Estimated by a model fitted to DFT

ML-predicted r²SCAN+rVV10 gives P63/mmc Ti2GaC(10-10) on P63/mmc Nb2AlC(10-10) a work of separation of 4.68 J/m^2. ML-predicted r²SCAN+rVV10 predicts that hexagonal NbSi2(10-10) with a L12 NbIr3(100) overlayer has a work of separation of 5.16 J/m^2. ML-predicted r²SCAN+rVV10 gives tetragonal CuAlS2(110) with a cubic SiC2N4(110) overlayer a work of separation of 0.45 J/m^2. ML-predicted r²SCAN+rVV10 predicts that rhombohedral CuInO2(11-20) with a cubic GaAs(100) overlayer has a work of separation of 1.18 J/m^2.